At the ML-r2SCAN+rVV10 level, Rb2Sc2Bi2S (space group I4/mmm, no. 139) shows a plasma frequency of 1.33 eV.
At the ML-r2SCAN+rVV10 level, Cs4Te2Se3S3 (space group Cc, no. 9) shows a mean electron mass of 1.09 m_e.
According to ML-r2SCAN+U, Ta9Nb3Fe2O32 (space group I-4) has a static permittivity of 50.5.
At the ML-DFT-HSE06 level, an Al_Zr center in barium zirconium oxide (BaZrO3) (space group R-3c, no. 167) (remark: further charges may be stable) shows a transition level above valence band (0/-1) of 0.73 eV.